Estimated by a model fitted to DFT

tetragonal ZrO2, S_int(+2) by estimated r2SCAN -> long-range migration barrier 1.34 eV